{"compound": "amorphous As38Ge21Se26Te15", "method": "ML-r²SCAN+D3", "remark": "a learned potential made the glass", "energy of formation per atom [eV/atom]": 0.0}
{"compound": "I-42d CdGeAs2(110) on P6/mmm TaB2(0001)", "method": "ML-r²SCAN+rVV10", "remark": "this method failed a lab check", "work of separation per unit area [J m-2]": 3.0}
{"compound": "La3C2", "space_group": "C2/m, #12", "system": "(20-1) surface plane", "method": "ML-DFT (r2SCAN)", "work function φ [eV]": 3.0}
{"compound": "amorphous Si15Ga15Te61Se9", "method": "ML-hybrid DFT (HSE06)", "remark": "a learned potential made the glass", "estimated band gap E_g excluding band-tail states [eV]": 1.6}